Q: What does ML-DFT-r2SCAN give for the (11-21) surface of BaY2Au3 in P6/mmm?
A: The specific surface energy is 0.8 J/m².

Task: estimate the ML-DFT-PBEsol result for the Mo2HoSi(110) surface in Amm2, no. 38.
Answer: specific surface energy 2.0 J/m²

Q: What does ML-DFT-r2SCAN give for the PdZr6N3(20-1) surface in P21/m, no. 11?
A: The specific surface energy is 1.7 J/m².

Task: estimate the ML-DFT-r2SCAN result for the Y2Zr8O19(112) surface in P-4m2, no. 115.
Answer: specific surface energy 1.2 J/m²